Estimated by a model fitted to DFT

P4/nmm ZrSiS(001) on Cmcm VB(111) | ML-predicted r²SCAN+rVV10 | work of separation (WoS) 1.5 J/m^2
LaPd3(100) [Pm-3m] with a VIr3(110) [Pm-3m] overlayer | ML-predicted r²SCAN+rVV10 | work of separation (WoS) 4.27 J/m^2
P4/nmm TaMoN(001) on Pm-3m CsHgF3(100) | ML-predicted r²SCAN+rVV10 (remark: this method failed a lab check: work of separation) | work of separation (WoS) 2.57 J/m^2
P42/mnm ZnF2(110) on F-43m ThNiSn(110) | ML-predicted r²SCAN+rVV10 | work of separation (WoS) 1.48 J/m^2